amorphous Si68Zr26P6 oxide / ML-r2SCAN+rVV10 (remark: a learned potential made the glass) / Young's modulus 68 GPa
non-crystalline 91.9SiO₂–5.9Y₂O₃–2.2B₂O₃ (mol%) / ML-r2SCAN+rVV10 (remark: a learned potential made the glass) / density 2.5 g/cm³
non-crystalline La₀.₇₈Ta₀.₂₂O₁.₀₈₆N₀.₄₂₂ / ML-r2SCAN+rVV10 (remark: a learned potential made the glass) / density 6.8 g/cm³
Si₅Te₆ (R3̄) / ML-r2SCAN / shear modulus 9 GPa
hexagonal MoS₂(0001) grown on hexagonal Li₃P(0001) / ML-r2SCAN+rVV10 with HSE06 band edges / valence offset (film less substrate) -0.8 eV
Cu3Pt2Ta2O12 (Pn-3), (100) surface / ML-r2SCAN+U / ionization potential 6.1 eV
Ag2SiSe3 (Cmc21), interstitial H / an ML model of the study of a defect (r2SCAN+rVV10, against HSE06's band edges) (remark: further charges may be stable) / defect's formation energy in mid-gap, under the growth that favours it 1.4 eV
(001) ordered Ba₀.₂₅Sr₀.₂₅Ca₀.₅ surface (P4mm) / ML-r2SCAN / surface energy 0.4 J/m2
Zr₉Ga₄Si₆As₈ (C222₁) / ML-r2SCAN / resistivity at 300 K 27 μΩ cm
YZrFe4 (F-43m), neutral Y vacancy, Y-rich / ML-r2SCAN / formation energy 3.1 eV
hexagonal Ta₂GaC(0001) deposited on orthorhombic Sc₂Te₃(001) / ML-r2SCAN+rVV10 (remark: this method failed a lab check) / work of separation 2.1 J/m²
FrRbS (P3̄c1) / ML-r2SCAN / shear modulus 7 GPa
GaGeO3 (C2/c) / ML-r2SCAN / electron effective mass 0.7 m_e
AlGaAs₂(001)/Ta₅B₆ interface / ML-r2SCAN / interface energy 1.8 J/m²
(101̄1) ordered Mg₀.₇₅Zn₀.₂₅O surface (R3̄m) / an ML model of the study of adsorption in HSE06 (starting from r2SCAN's structures) / adsorption energy of H by HSE06 0.5 eV
Zr₃PdPt₂In₂Mg (Amm2) / ML-r2SCAN / estimated band gap 0.0 eV